Estimated by a model fitted to DFT

Compound & Space group & System & Method & Remark & Result \\
\hline
gallium nitride & - & pair made of indium on the gallium site and a gallium-site vacancy & ML-estimated HSE06 & shallow levels aren't counted & donor level (1+/0) above E$_{v}$ 0.69 eV \\
sinoite (disilicon dinitride oxide) & - & pair made of fluorine on the oxygen site and niobium on the silicon site & ML-predicted HSE06 & shallow levels aren't counted & donor level (1+/0) above E$_{v}$ 2.96 eV \\
monoclinic hafnium oxide & - & pair made of yttrium on the hafnium site and a chromium interstitial defect & surrogate HSE06 & shallow levels aren't counted & acceptor level (0/1−) above E$_{v}$ 4.03 eV \\
InGaZnO4 & P2/m & B on Zn's site next to Sb on Zn's site, an ordered alloy & ML-predicted HSE06 & shallow levels aren't counted & transition level (4+/2+) above E$_{v}$ 1.77 eV \\
ordered Hf$_{0.5}$Zr$_{0.5}$O$_{2}$ & #7 & pair made of a sodium interstitial defect and an oxygen interstitial, an ordered alloy & surrogate HSE06 & shallow levels aren't counted & transition level (1−/3−) above E$_{v}$ 5.47 eV \\
beta-silicon nitride & - & pair made of tin on the silicon site and a chromium interstitial defect & ML-HSE06 & shallow levels aren't counted & donor level (1+/0) above E$_{v}$ 3.06 eV \\
aluminum nitride & - & pair made of boron on the aluminum site and iron on the aluminum site & estimated HSE06 & shallow levels aren't counted & acceptor level (0/1−) above E$_{v}$ 3.3 eV \\
4H-SiC & P63mc & Ga on Si's site next to Sn on C's site & ML-estimated HSE06 & shallow levels aren't counted & acceptor level (0/1−) above E$_{v}$ 1.6 eV \\
α-alumina & #167 & pair made of sulfur on the oxygen site and a hydrogen interstitial defect & ML-HSE06 & shallow levels aren't counted & transition level (1+/1−) above E$_{v}$ 5.75 eV \\
monoclinic zirconia & - & pair made of boron on the zirconium site and strontium on the zirconium site & ML-HSE06 & shallow levels aren't counted & transition level (1−/3−) above E$_{v}$ 1.98 eV \\
molybdenite (molybdenum disulfide) & #194 & pair made of chlorine on the sulfur site and a vanadium interstitial defect & estimated HSE06 & shallow levels aren't counted & triple donor level (3+/2+) above E$_{v}$ 0.07 eV \\
alpha-quartz silica & - & pair made of hafnium on the silicon site and sulfur on the oxygen site & ML-predicted HSE06 & shallow levels aren't counted & double donor level (2+/1+) above E$_{v}$ 1.23 eV \\
h-boron nitride & - & pair made of aluminum on the boron site and niobium on the boron site & ML-HSE06 & shallow levels aren't counted & donor level (1+/0) above E$_{v}$ 2.68 eV \\
bixbyite indium oxide & - & pair made of a beryllium interstitial defect and a chromium interstitial defect & estimated HSE06 & shallow levels aren't counted & triple donor level (3+/2+) above E$_{v}$ 1.6 eV \\
silicon & - & pair made of substitutional arsenic and a lithium interstitial defect & ML-estimated HSE06 & shallow levels aren't counted & transition level (2+/0) above E$_{v}$ 0.89 eV \\
beta-gallium oxide & #12 & pair made of molybdenum on the gallium site and silicon on the gallium site & ML-estimated HSE06 & shallow levels aren't counted & double donor level (2+/1+) above E$_{v}$ 2.81 eV \\